A fitted model's guesses (not calculations).

Cd₃HgTe₄(001) (I4̄2m, No. 121), from the bulk band edges by ML-r²SCAN+rVV10 -> E_vac − E_VBM 5.21 eV
CrO₃ (chromium trioxide) (Ama2, No. 40), (100) surface plane, from the bulk band edges by ML-r²SCAN+rVV10 -> E_vac − E_VBM 8.79 eV
Cs4Mg8AgSb7 (Pmn21), (310) surface, from the bulk band edges by ML-HSE06 -> E_vac − E_VBM 3.75 eV
Y2Se3 (Pnma), (100) surface, from the bulk band edges by ML-HSE06 -> E_vac − E_VBM 6.00 eV
ScTa₃O₉(100) (C2/c, No. 15), from the bulk band edges by ML-HSE06 -> E_vac − E_VBM 9.03 eV
SeS₂ (selenium disulfide) (P6̄m2, No. 187), (0001) surface plane, from the bulk band edges by ML-r²SCAN+rVV10 -> E_vac − E_VBM 5.40 eV
TlSe₂(001) (C2/m, No. 12), from the bulk band edges by ML-r²SCAN+rVV10 -> E_vac − E_VBM 4.53 eV
ZnSnAs2 (P-4m2), (110) surface, from the bulk band edges by ML-r²SCAN -> E_vac − E_VBM 4.96 eV
CsSrTaS₄(100) (P2₁/m, No. 11), from the bulk band edges by ML-r²SCAN+rVV10 -> E_vac − E_VBM 5.13 eV
Co₂Nb₂O₅(MoO₃)₂(001) (P2₁/m, No. 11), from the bulk band edges by ML-r²SCAN+U -> E_vac − E_VBM 6.55 eV
KRb2FeO3 (Pnma), (112) surface, from the bulk band edges by ML-HSE06 -> E_vac − E_VBM 3.40 eV
Na2TiO3 (C2/c), (101) surface, from the bulk band edges by ML-HSE06 -> E_vac − E_VBM 6.38 eV